According to an ML model of a dielectric-dependent hybrid + SOC, the junction between SrZr0.25Ge0.75O3 and K0.5Na0.5Ta0.25Nb0.75O3 (substrate: Sr0.5Pb0.5TiO3(001)) (remark: this method failed a lab check) has a valence band discontinuity ΔEv (positive if higher in SrZr0.25Ge0.75O3) of 0.1 eV. At the ML-r2SCAN+rVV10 level, CsZnAuSe2 (Cmme) shows a mh of 0.6 m_e. According to ML-DFT-r2SCAN, the (011) surface of LiSrPd2Sn2 (P1) has a CH3 adsorption energy (r2SCAN) of 0.6 eV. At the ML-DFT-HSE06 level, triclinic ordered Ba1.8Sr1.2Si0.8Ge1.2Se2 (No. 2) shows a predicted band gap of 1.2 eV. According to ML-r2SCAN+rVV10 with HSE06 band edges, P-6m2 NbN(10-10) on I4/mmm Ba2PbO4(001) (remark: this method failed a lab check) has an n-type Schottky barrier of 0.1 eV. According to ML-r2SCAN+rVV10 with HSE06 band edges, 1L ZrSe3 supported on 1T-TaS2 (remark: this method failed a lab check) has an n-type Schottky barrier of 0.6 eV. According to ML-DFT-r2SCAN, cubic Mg17CoSeO16 (No. 216) has a bulk modulus of 143 GPa. At the ML-DFT-r2SCAN level, the monoclinic Zn2Sc2O5 (001) surface (No. 4) shows an ionization potential (IP) of 6.3 eV.